Machine-learning estimates, not calculations

ML-estimated HSE06 predicts that the Ga_Hf substitutional defect next to the Ta-on-Zr substitution in Hf0.5Zr0.5O2 in hafnia's polar orthorhombic form, with Hf and Zr in alternate (001) planes (remark: shallow levels aren't counted) has an energy of the +1/0 transition below the conduction band bottom of 4.9 eV.